Rb2Cs2SiO4 (space group P-1) was studied in ML-r2SCAN shifted to the HSE06 gap, where its direct absorption edge (α = 10 μm⁻¹) equals 5.89 eV.
monoclinic RaBiO₃ (space group P2₁/c) was studied in ML-r2SCAN shifted to the HSE06 gap, where its direct absorption edge (α = 10 μm⁻¹) equals 1.75 eV.
Within ML-r2SCAN+rVV10 shifted to the HSE06 gap, Fr2NaErI6 (space group Fm-3m) is found to have a direct absorption edge (α = 10 μm⁻¹) of 4.80 eV.
Within ML-r2SCAN+rVV10 shifted to the HSE06 gap, monoclinic Cd₃Te₂ClF (space group C2/m) is found to have a direct absorption edge (α = 10 μm⁻¹) of 2.97 eV.